Output of a DFT surrogate for materials that may not exist

crystal & space group & case & method & remark & result \\
\hline
Ca3MgTe4O12 & P2/c & - & ML-r²SCAN+rVV10 & - & effective mass of electrons 1.71 m0 \\
CsFeAlH$_6$ & P312, trigonal & evaluated at temperature T = 300 K & ML-r²SCAN & - & lattice contribution to thermal conductivity in the isotopically pure limit 5.1 W m⁻¹ K⁻¹ \\
interface of GaAsSb (Sb content 31.25%) with Al$_{0.6875}$Ga$_{0.3125}$As$_{0.625}$P$_{0.375}$, (110) orientation, at the in-plane lattice constant of Ge & - & - & ML-HSE06 with spin–orbit coupling & this method failed a lab check & conduction band lineup (Al$_{0.6875}$Ga$_{0.3125}$As$_{0.625}$P$_{0.375}$ measured from GaAs$_{0.6875}$Sb$_{0.3125}$) 0.07 eV \\
Nd$_2$O$_3$(0001) with a TaAs$_2$(100) overlayer & - & - & ML-r²SCAN+rVV10 with HSE06 band edges & this method failed a lab check; 4f levels left out & Schottky barrier height for electrons 1.96 eV \\
film of Zn$_{0.9}$Hf$_{0.1}$O$_{1.1}$ on SiGe & - & - & ML-r²SCAN with hybrid band edges & a learned potential made the glass; this method failed a lab check & conduction band offset (CBO, Zn$_{0.9}$Hf$_{0.1}$O$_{1.1}$ minus SiGe) -0.29 eV \\
Hf6Si2P & P-62m & (10-10) surface & ML-r²SCAN & - & E$_{ads}$(O) from r2SCAN -3.77 eV \\
Mo$_5$Ga$_3$ & I4/mcm, tetragonal & - & ML-r²SCAN & - & mean linear CTE at 300 K 7.8 ×10⁻⁶ K⁻¹ \\
C$_{13}$H$_{22}$O$_2$ & P2$_1$, monoclinic & - & ML-r²SCAN+U and HSE06 & - & high-frequency dielectric constant 2.42 \\